About these data: all values are estimated by a machine-learned model of the named method and are neither calculated nor measured. Some random noise has been added.

What does estimated r2SCAN give for the segregation energy per atom (most stable interface position minus a position inside the semiconductor) of one W atom in an interstitial position at the interface of Si(001) with an overlayer of amorphous Sc0.6La0.4O1.5 (remark: an idealized interface; a learned potential made the glass)? -1.2 eV.
At the estimated r2SCAN level, the bulk-to-interface transfer energy (dopant energy at the best interface site minus that in the semiconductor) for an interstitial H atom at the junction of HfIr3 and Si(111) (remark: an idealized interface) is -1.42 eV.
The entry for the Pd_i defect at the interface of TaB2 on SiGe(110) (remark: an idealized interface) records the estimated r2SCAN interfacial dopant segregation energy as -1.2 eV.
Our estimated r2SCAN estimate of the bulk-to-interface segregation energy for the F interstitial at the Si(001) face beneath a layer of Er5Si3 (remark: an idealized interface) is -3.6 eV.
Note on the Au interstitial in the interfacial region of VGe2/Ge(110) (remark: an idealized interface): interfacial dopant segregation energy with estimated r2SCAN is -2.6 eV.
The value we adopt for the estimated r2SCAN interfacial segregation energy (energy at the preferred interface site, taking the semiconductor interior as zero) of one Fe atom in an interstitial position at the junction of Pt2Sn3 and Si(111) (remark: an idealized interface) is -1.0 eV.
The estimated r2SCAN prediction for the segregation energy per dopant atom of Bi at a site normally held by Ge placed at the Hf5Si3-on-Ge(110) interface (remark: an idealized interface) is about -1.6 eV.
In the estimated r2SCAN description of the Hf interstitial at the interface of Y3Si5 on Ge(001) (remark: an idealized interface), the segregation energy per atom (most stable interface position minus a position inside the semiconductor) is -1.4 eV.
Q: What is the estimated r2SCAN best-site segregation energy for an interface between PdGe and Ge(111) containing O at an interstitial site (remark: an idealized interface)? A: -0.49 eV.
As for one Sb atom in place of a host Si atom at the Sc3Si5/SiGe(110) interface (remark: an idealized interface), the segregation energy (energy change on moving the dopant from inside the semiconductor to its most stable interface site) with estimated r2SCAN comes out at -1.1 eV.
The estimated r2SCAN functional places the bulk-to-interface segregation energy for a substitutional Bi atom at the junction of amorphous HfO2 and Si(001) (remark: an idealized interface; a learned potential made the glass) at -0.3 eV.
In this work, the segregation energy (best interface site versus semiconductor bulk, negative values favour pile-up) for P on a host lattice site at the boundary between Ge(110) and a film of Os (remark: an idealized interface) at the estimated r2SCAN level is about -1.4 eV.
As for Ga on the Si sublattice where amorphous Ho2Si2O7 meets Si(001) (remark: an idealized interface; a learned potential made the glass), the best-site segregation energy with estimated r2SCAN comes out at about 0.0 eV.
